ML-r2SCAN meta-GGA gives Hf8Zr8CoPd7 (C2221) a resistivity times mean free path of 21 ×10⁻¹⁶ Ω m².
ML-r2SCAN meta-GGA gives Cu3Sn (Pm-3m) a resistivity times mean free path of 8 ×10⁻¹⁶ Ω m².
ML-r2SCAN meta-GGA gives Sr8Mg6Zn2Cu (Ia-3) a resistivity times mean free path of 24 ×10⁻¹⁶ Ω m².
ML-r2SCAN meta-GGA predicts that Ca2Al3PtSi4 (I-4) has a resistivity times mean free path of 26 ×10⁻¹⁶ Ω m².